Estimates, from a fitted model

# ML-estimated resistivity ρ [μΩ·cm]; ML-estimated volume per atom [Å^3]; ML-estimated energy of formation [eV atom⁻¹]
TmAlAu | 52 19.89 -0.8
CoAs0.4Sb0.6 | 56 15.48 -0.25
Bi0.13V0.87Te4 | 145 29.4 -0.22
AlSc2C | 43.0 16.84 -0.69
Rh2S5 | 222 16.14 -0.52
SrOs4P12 | 766 15.60 -0.60
Ba0.99Sr0.01 (Im-3m) | 40.4 63.6 -0.02
Zr4AlC3 | 52 15.07 -0.9
Nb(ZnGe)2 | 61 16.22 -0.26
ScRh2Pb | 25.4 16.78 -0.71
CeVB4 | 69 10.59 -0.74
NaAl0.99Ga0.01Si | 1905 21.3 -0.19
lutetium hexaboride (Pm-3m) | 31.5 9.53 -0.41
W0.2Mo0.8C1.007 (P-6m2) | 18.9 10.29 -0.23
Sn3Os | 93 21.7 -0.06
Eu2Ga3Pt | 91 22.0 -0.8